A fitted model's guesses for known or invented materials

compound, space group, method, luminous transmittance of a 10 nm thick film [%]
Rh3Al4, No. 148, ML-r2SCAN, 33.1
La3Mg4Zn2Ga14Sb, No. 166, ML-r2SCAN, 13.4
Ti3Ga9GeB12Pt3, Amm2, ML-r2SCAN, 19.1
CaMgSn2Ge2, No. 139, ML-r2SCAN, 19.7
NbMoSn2, No. 51, ML-r2SCAN, 17.9
Pd9InAl2, No. 123, ML-r2SCAN, 15.2
La2CoNiC, No. 123, ML-r2SCAN, 24.9
SrPdSi2, No. 83, ML-r2SCAN, 30.3
NbCrCo2, No. 123, ML-r2SCAN, 15.0
YbMn2Ga9, No. 191, ML-r2SCAN, 13.6
PdPt3Zn, No. 12, ML-r2SCAN, 20.1
filled skutterudite BaCo4Sb12, -, ML-r2SCAN+rVV10, 12.6